Estimates for ideal, clean interfaces

Q: What does ML-estimated r2SCAN+rVV10 give for P212121 ZnO2H2(101) on Fm-3m BaS(100)?
A: The work of separation is 0.62 J/m².